Crystal; Theory; Conduction offset (film less substrate) [eV]
Fm-3m BaF2 (111)/Fm-3m Mg2Ge (110) junction; ML-r²SCAN+rVV10 with HSE06 band edges; 1.62
Pm-3m PbTiO3 (100)/F-43m AlP (110) junction; ML-r²SCAN+rVV10 with HSE06 band edges; -1.02
F-43m InSb (110)/Im-3 IrP3 (110) junction; ML-r²SCAN+rVV10 with HSE06 band edges; -1.31
P42/nmc HgI2(001) on I-42d SiO2(110); ML-r²SCAN+rVV10 with HSE06 band edges; -2.99
F-43m CuI (110)/P63/mmc YCuO2 (11-20) junction; ML-r²SCAN+rVV10 with HSE06 band edges; -0.51
P4/nmm LaCuOS (101)/F-43m BN (100) junction; ML-r²SCAN+rVV10 with HSE06 band edges; -2.43
Fm-3m ScN (100)/P-1 In4Sn3O12 (001) junction; ML-r²SCAN+rVV10 with HSE06 band edges; 0.82
R-3m MgCN2(01-12) on R-3m AgScO2(01-12); ML-r²SCAN+rVV10 with HSE06 band edges; 1.41
Fm-3m CaTe (100)/P4/nmm Ba2OTe (001) junction; ML-r²SCAN+rVV10 with HSE06 band edges; -0.03
Fddd Sc2S3 (001)/I-42d AgInSe2 (101) junction; ML-r²SCAN+rVV10 with HSE06 band edges; 0.64
Pm-3m SrTiO3(100) on P63/mmc CuScO2(11-22), fit 4; ML-r²SCAN+rVV10 with HSE06 band edges; -1.82
R-3 CaPtF6 (11-20)/Fd-3m Si (110) junction; ML-r²SCAN+rVV10 with HSE06 band edges; 0.58